Neural-network predictions for real and hypothetical materials:

With ML-r²SCAN, we obtain for Sb3Hf on amorphous Al2O3 (remark: a learned potential made the glass; this method failed a lab check) an effective work function of 4.48 eV.